Estimates for ideal, clean interfaces

We ran ML-estimated r2SCAN+rVV10 on FePt(101) (P4/mmm) grown on GaF3(10-14) (R-3c) (remark: this method failed a lab check: work of separation) and found that its work of separation is 1.04 J/m². When PbZrO3(100) (Pbam) grown on As2S3(010) (P2_1/c) is calculated with ML-estimated r2SCAN+rVV10, the work of separation is 0.49 J/m². When Fm-3m Pd(110) on P213 RuSi(100) is calculated with ML-estimated r2SCAN+rVV10 (remark: this method failed a lab check: work of separation), the work of separation is 3.71 J/m². When Mg(10-10) (P6_3/mmc) grown on LaZn(100) (Pm-3m) is calculated with ML-estimated r2SCAN+rVV10, the work of separation is 1.81 J/m². When P63/mmc Tl(0001) on Pnma SnSe(100) is calculated with ML-estimated r2SCAN+rVV10 (remark: this method failed a lab check: work of separation), the work of separation is 0.57 J/m². We ran ML-estimated r2SCAN+rVV10 on Mo(110) (Im-3m) grown on Lu2Si2O7(110) (C2/m) (remark: this method failed a lab check: work of separation) and found that its work of separation is 1.28 J/m². We ran ML-estimated r2SCAN+rVV10 on Re(0001) on top of Sr-ended SrSnO3(010) (remark: this method failed a lab check: a work of adhesion's change between two substrates) and found that its work of separation is 1.05 J/m². When Pm-3m MgAu(110) on Pmmn Ag3Sn(021) is calculated with ML-estimated r2SCAN+rVV10, the work of separation is 1.64 J/m². We ran ML-estimated r2SCAN+rVV10 on Fm-3m MgS(100) on Pnma CaMnO3(010) and found that its work of separation is 1.77 J/m². When NiAl(110) (Pm-3m) grown on Ba3SnO(110) (Pm-3m) is calculated with ML-estimated r2SCAN+rVV10, the work of separation is 1.04 J/m². When Cu6Sn5(110) (C2/c) grown on Co(0001) (P6_3/mmc) is calculated with ML-estimated r2SCAN+rVV10, the work of separation is 2.64 J/m². We ran ML-estimated r2SCAN+rVV10 on TiO2(112) (I4_1/amd) grown on CaSb2O6(10-12) (P-31m) and found that its work of separation is 1.31 J/m². We ran ML-estimated r2SCAN+rVV10 on Y(0001) on B-ended W2B(001) (CuAl2 structure) (remark: this method has passed no lab check, and failed one on pairs that react) and found that its work of separation is 3.51 J/m². When Pm-3m TiIr3(100) on I4/mcm Ta2Ni(211) is calculated with ML-estimated r2SCAN+rVV10, the work of separation is 6.21 J/m². We ran ML-estimated r2SCAN+rVV10 on BaMoO3(100) (Pm-3m) grown on NaF(100) (Fm-3m) (remark: this method failed a lab check: work of separation) and found that its work of separation is 0.84 J/m². When Gd2Ti2O7(110) (Fd-3m) grown on P2O5(100) (Pnma) is calculated with ML-estimated r2SCAN+rVV10, the work of separation is 0.61 J/m². When TiSe2(0001) (P-3m1) grown on BeTe(100) (F-43m) is calculated with ML-estimated r2SCAN+rVV10 (remark: this method failed a lab check: work of separation), the work of separation is 0.4 J/m². When KLaS2(10-11) (R-3m) grown on KF(100) (Fm-3m) is calculated with ML-estimated r2SCAN+rVV10, the work of separation is 0.31 J/m². When NbTe2(20-1) (C2/m) grown on Mg(0001) (P6_3/mmc) is calculated with ML-estimated r2SCAN+rVV10, the work of separation is 0.82 J/m². When P4/mmm NbRu(101) on I41/amd TiO2(101) is calculated with ML-estimated r2SCAN+rVV10 (remark: this method failed a lab check: work of separation), the work of separation is 2.1 J/m². We ran ML-estimated r2SCAN+rVV10 on Im-3m V(110) on P-62m Pd2Si(10-10) and found that its work of separation is 4.42 J/m². We ran ML-estimated r2SCAN+rVV10 on La3TaO7(100) (Cmcm) grown on NdB3O6(10-1) (C2/c) and found that its work of separation is 1.04 J/m². We ran ML-estimated r2SCAN+rVV10 on ThGe(100) (Fm-3m) grown on CaNb2O4(100) (Pbcm) (remark: this method failed a lab check: work of separation) and found that its work of separation is 1.37 J/m². We ran ML-estimated r2SCAN+rVV10 on Sn(110) (I4_1/amd) grown on LaCu2(10-11) (P6/mmm) and found that its work of separation is 2.11 J/m².